Estimates for ideal, clean interfaces

Ag(111) deposited on CdF2(110) by ML-estimated r2SCAN+rVV10 (remark: this method failed a lab check: a work of adhesion's change between two substrates) => work of separation W_sep 0.91 J m-2
P213 RhSi(110) on F-43m BAs(110) by ML-estimated r2SCAN+rVV10 (remark: this method failed a lab check: work of separation) => work of separation W_sep 2.11 J m-2
Pt3Sn(111) on WO3(001) (monoclinic tungsten trioxide structure) by ML-estimated r2SCAN+rVV10 (remark: this method failed a lab check: a work of adhesion's change between two substrates) => work of separation W_sep 0.67 J m-2
TaSi2(0001)/SrF2(111) stack by ML-estimated r2SCAN+rVV10 (remark: this method failed a lab check: work of separation) => work of separation W_sep 0.78 J m-2
ScPd3(111)/BeO(0001)B stack by ML-estimated r2SCAN+rVV10 (remark: this method failed a lab check: work of separation) => work of separation W_sep 2.03 J m-2
Zr5Te6(10-11)/ThGe(100) stack by ML-estimated r2SCAN+rVV10 => work of separation W_sep 0.89 J m-2
BaF2(111)/OsAl2(001) stack by ML-estimated r2SCAN+rVV10 => work of separation W_sep 0.83 J m-2
CuInSe2(110)/orthorhombic BaTiO3(010) stack by ML-estimated r2SCAN+rVV10 => work of separation W_sep 1.01 J m-2
Pnma PdGe(011) on Pnma Co2Si(100) by ML-estimated r2SCAN+rVV10 => work of separation W_sep 3.34 J m-2
IrO2(100)/P(010) stack by ML-estimated r2SCAN+rVV10 (remark: this method failed a lab check: work of separation) => work of separation W_sep 2.73 J m-2
TbAs(100)/Nb4N5(100) stack by ML-estimated r2SCAN+rVV10 => work of separation W_sep 1.6 J m-2
Tc(0001)/Mo5Ge3(110) stack by ML-estimated r2SCAN+rVV10 => work of separation W_sep 4.78 J m-2